Estimates, from a fitted model

For each compound: ML-estimated formation enthalpy [eV/atom]; ML-estimated shear modulus μ [gigapascals]; ML-estimated volume per atom V₀ [Å³ per atom]; ML-estimated Young's modulus [GPa]; ML-estimated thermal conductivity λ [W/(m K)]
TiGaCu2 (Fm-3m, #225): -0.29, 57, 13.5, 152, 30.4
K3TbSb3As3Br36: -0.8, 5.0, 35, 12.9, 0.52
BrCl (bromine monochloride): -0.12, 4.62, 31, 11.9, 1.24
Sr2YZn3O7: -2.7, 51, 13.8, 136, 2.52
Cr1.58Sb0.4Se3: -0.63, 29.0, 21, 71, 1.85
Li17Ge4: -0.33, 20.8, 16.1, 48.2, 3.23
Dy3Al5O12: -3.7, 111, 10.8, 275, 9.2
KH3Cl4: -1.1, 5.7, 22, 14.4, 1.46
SrCd(CO3)2 (R-3c, #167): -2.0, 31.0, 12.5, 80, 2.54
K2Se5 (potassium pentaselenide): -0.63, 9.5, 30, 24.8, 0.90
Ni2CeGe: -0.61, 33.9, 17.0, 92, 10.9
TbFO: -4.2, 70, 13.5, 181, 5.00
Ca2Y2C2O9: -3.0, 42.0, 12.5, 108, 2.82
Cs3N: -0.11, 3.83, 44, 10.2, 0.77
CsCu2AsO5: -1.4, 24.4, 15.4, 65, 1.94
Cs2Ba3ZnCl10: -2.5, 10.2, 32, 26.0, 0.54